{"compound": "C12H10Br4(102) surface", "space_group": "P-1", "method": "ML-r2SCAN+rVV10", "IP [eV]": 5.88}
{"compound": "Lu2VO5 (lutetium vanadium oxide)", "space_group": "C2/c", "system": "(11-1) surface", "method": "ML-r2SCAN+U", "IP [eV]": 4.44}
{"compound": "orthorhombic Zr3N4(100) surface", "method": "ML-r2SCAN+rVV10", "IP [eV]": 5.65}
{"compound": "Sr6Ca15Sb4As2S12(102) surface", "space_group": "C2/m", "method": "ML-r2SCAN+rVV10", "IP [eV]": 3.42}
{"compound": "Mg5Pb5Ag8K2S20(201) surface", "space_group": "C2", "method": "ML-r2SCAN+rVV10", "IP [eV]": 5.05}
{"compound": "La3Ga2CrO9 (lanthanum gallium chromium oxide)", "space_group": "P212121", "system": "(101) surface", "method": "ML-r2SCAN+rVV10", "IP [eV]": 4.59}
{"compound": "Ca2Ga6O11 (calcium gallium oxide)", "space_group": "P4bm", "system": "(100) surface", "method": "ML-r2SCAN", "IP [eV]": 5.98}
{"compound": "Nb2O5 (niobium oxide)", "space_group": "C2/m", "system": "(001) surface", "method": "ML-r2SCAN+rVV10", "IP [eV]": 8.61}
{"compound": "TiTaN3", "space_group": "Imm2", "system": "(031) surface", "method": "ML-r2SCAN", "IP [eV]": 5.89}
{"compound": "CuB2O4", "space_group": "Imma", "system": "(100) surface", "method": "ML-r2SCAN+U+rVV10", "IP [eV]": 7.51}
{"compound": "KTlSe (potassium thallium selenide)", "space_group": "P4/nmm", "system": "(101) surface", "method": "ML-r2SCAN+rVV10", "IP [eV]": 3.54}
{"compound": "V3Ba9RbSe6O11(100) surface", "space_group": "P21/m", "method": "ML-r2SCAN+rVV10", "IP [eV]": 3.75}
{"compound": "SmGeO3Cl", "space_group": "P-1", "system": "(011) surface", "method": "ML-r2SCAN", "remark": "4f levels left out", "IP [eV]": 7.65}
{"compound": "KBS2", "space_group": "R-3m", "system": "(10-14) surface", "method": "ML-r2SCAN+rVV10", "IP [eV]": 5.16}
{"compound": "Na3AgSe2 (sodium silver selenide)", "space_group": "R-3c", "system": "(01-18) surface", "method": "ML-r2SCAN", "IP [eV]": 4.24}
{"compound": "Ba3La2UN6 (barium lanthanum uranium nitride)", "space_group": "C2/m", "system": "(110) surface", "method": "ML-r2SCAN", "IP [eV]": 2.08}
{"compound": "SrNdGaO4", "space_group": "Aem2", "system": "(211) surface", "method": "ML-r2SCAN", "remark": "4f levels left out", "IP [eV]": 5.40}
{"compound": "Mg2ZnCdSe4 (magnesium zinc cadmium selenide)", "space_group": "I-42m", "system": "(102) surface", "method": "ML-r2SCAN", "IP [eV]": 6.22}
{"compound": "NaAgBiF6", "space_group": "Cmmm", "system": "(110) surface", "method": "ML-r2SCAN", "IP [eV]": 7.08}
{"compound": "AgFe(CrO4)2", "space_group": "C2/m", "system": "(001) surface", "method": "ML-r2SCAN+U", "IP [eV]": 6.27}
{"compound": "Sn2SrBeSe3S(100) surface", "space_group": "P21", "method": "ML-r2SCAN", "IP [eV]": 5.13}
{"compound": "CdAlSbSe", "space_group": "R3m", "system": "(11-20) surface", "method": "ML-r2SCAN", "IP [eV]": 5.36}
{"compound": "Ni4Sb2O9(0001) surface", "space_group": "P-3c1", "method": "ML-r2SCAN", "IP [eV]": 5.40}
{"compound": "HfF4 (hafnium fluoride)", "space_group": "I-43m", "system": "(110) surface", "method": "ML-r2SCAN+rVV10", "IP [eV]": 10.27}